Calculated results with some random noise added

Q: What does approximate HSE06 give for Y on Hf's site next to Y on Hf's site in HfZrO4 in Pc (an ordered alloy) (remark: the host may rearrange around Y_Hf–Y_Hf(+1))?
A: The transition level above valence band (+1/0) is 0.06 eV.

Q: What does approximate HSE06 give for Ga_Al–Ca_Al in alpha-alumina in R-3c?
A: The transition level above valence band (0/-1) is 0.74 eV.

Task: estimate the approximate HSE06 result for Vac_Ge–F_O in rutile germanium dioxide (remark: F_O–v_Ge(+2) can rearrange into a lower defect; the host may rearrange around F_O–v_Ge(+2); a lower state of F_O–v_Ge(+2) may be missing; F_O–v_Ge(+1) can rearrange into a lower defect; the host may rearrange around F_O–v_Ge(+1); F_O–v_Ge can rearrange into a lower defect).
Answer: transition level above valence band (+2/+1) 0.85 eV

Q: What does approximate HSE06 give for H_i–N_O in B1 magnesium oxide (remark: N_O–H_i(+4) may not be converged)?
A: The transition level above valence band (+4/+1) is -0.17 eV.